Estimates from a network trained on simulations for materials that may not exist (not simulated directly):

Crystal; Symmetry; Theory; Mean polar LO phonon energy [meV]
W₃Ho₂O₁₂; C2/c; ML-DFT (r2SCAN); 57.1
CeTiMg₂O₆; R3; ML-DFT (r2SCAN); 77.4
Ho₃AsO₃; C2/m; ML-DFT (r2SCAN); 44.2
BaP3; C2/m; ML-DFT (r2SCAN); 19.9